Machine-learning estimates, not calculations

Task: estimate the ML-r2SCAN+rVV10 result for ditantalum boride (101) [I4/mcm] on top of cobalt monogermanide (001) [C2/m].
Answer: ideal work of separation 4.9 J/m2

Task: estimate the ML-r2SCAN+rVV10 result for Cccm SrGa2Te4(010) on R-3c InF3(10-11).
Answer: ideal work of separation 0.77 J/m2

Task: estimate the ML-r2SCAN+rVV10 result for terbium arsenide (100) [Fm3̄m] on top of hafnium dihydride (101) [I4/mmm].
Answer: ideal work of separation 1.48 J/m2

Task: estimate the ML-r2SCAN+rVV10 result for P63/mcm Hf5Si3(10-10) on R-3m TlBiTe2(10-14) (remark: this method failed a lab check: work of separation).
Answer: ideal work of separation 2.31 J/m2

Task: estimate the ML-r2SCAN+rVV10 result for indium monoselenide (0001) [P6₃/mmc] on top of strontium yttrium oxide (001) [Pnma].
Answer: ideal work of separation 0.43 J/m2

Q: What does ML-r2SCAN+rVV10 give for trititanium aluminide (101̄0) [P6₃/mmc] on top of Pd₂Ge(112̄1) [P6̄2m]?
A: The ideal work of separation is 3.78 J/m2.

Task: estimate the ML-r2SCAN+rVV10 result for LiPd(0001) [P6̄m2] on top of SrMg(111) [Pm3̄m].
Answer: ideal work of separation 2.66 J/m2

Task: estimate the ML-r2SCAN+rVV10 result for YbIn(111) [Pm3̄m] on top of niobium nitride (100) [Fm3̄m].
Answer: ideal work of separation 1.62 J/m2

Task: estimate the ML-r2SCAN+rVV10 result for MgPdF₆(0001) [R3̄] on top of Ba₃P₂O₈(0001) [R3̄m].
Answer: ideal work of separation 0.82 J/m2

Task: estimate the ML-r2SCAN+rVV10 result for diiridium phosphide (110) [Fm3̄m] on top of yttrium monoselenide (100) [Fm3̄m].
Answer: ideal work of separation 2.55 J/m2

Task: estimate the ML-r2SCAN+rVV10 result for copper disulfide (110) [Pa3̄] on top of lanthanum yttrium oxide (100) [Pnma] (remark: this method failed a lab check: work of separation).
Answer: ideal work of separation 1.24 J/m2

Task: estimate the ML-r2SCAN+rVV10 result for molybdenum mononitride (101̄0) [P6₃mc] on top of lead sulfide (110) [Fm3̄m] (remark: this method failed a lab check: work of separation).
Answer: ideal work of separation 1.3 J/m2

Q: What does ML-r2SCAN+rVV10 give for P4/mmm FePt(101) on Fd-3m Ge(111) (remark: this method failed a lab check: work of separation)?
A: The ideal work of separation is 2.17 J/m2.

Task: estimate the ML-r2SCAN+rVV10 result for Im-3m Fe(110) on P63/mcm Zr5Si3(10-10).
Answer: ideal work of separation 4.27 J/m2

Q: What does ML-r2SCAN+rVV10 give for dimolybdenum boride (101) [I4/mcm] on top of HfMo₂(100) [Fd3̄m]?
A: The ideal work of separation is 5.05 J/m2.

Q: What does ML-r2SCAN+rVV10 give for scandium monotelluride (101̄0) [P6₃/mmc] on top of tungsten(110) [Im3̄m]?
A: The ideal work of separation is 1.53 J/m2.

Q: What does ML-r2SCAN+rVV10 give for P4/mmm MnPd(101) on P63/mcm Zr5Si3(10-10)?
A: The ideal work of separation is 3.47 J/m2.

Q: What does ML-r2SCAN+rVV10 give for bismuth(0001) deposited on nickel germanide (111) (remark: this method has passed no lab check, and failed one on pairs that react)?
A: The ideal work of separation is 0.85 J/m2.

Q: What does ML-r2SCAN+rVV10 give for P63mc ZnO(0001)A on R-3c Cr2O3(01-12)?
A: The ideal work of separation is 1.24 J/m2.

Q: What does ML-r2SCAN+rVV10 give for NbRu(101) [P4/mmm] on top of tantalum ditelluride (201̄) [C2/m]?
A: The ideal work of separation is 1.74 J/m2.

Q: What does ML-r2SCAN+rVV10 give for LaZn(110) [Pm3̄m] on top of gallium nitride (110) [F4̄3m] (remark: this method failed a lab check: work of separation)?
A: The ideal work of separation is 2.21 J/m2.

Task: estimate the ML-r2SCAN+rVV10 result for PdCu₃(100) [Pm3̄m] on top of tantalum hemicarbide (0001) [P3̄m1].
Answer: ideal work of separation 4.8 J/m2

Q: What does ML-r2SCAN+rVV10 give for scandium(III) sulfide (001) [Fddd] on top of RbNdO₂(101̄4) [R3̄m]?
A: The ideal work of separation is 0.84 J/m2.

Q: What does ML-r2SCAN+rVV10 give for titanium(0001) deposited on tetragonal zirconia-structured zirconia(101) (remark: this method failed a lab check: a work of adhesion's change between two substrates)?
A: The ideal work of separation is 2.89 J/m2.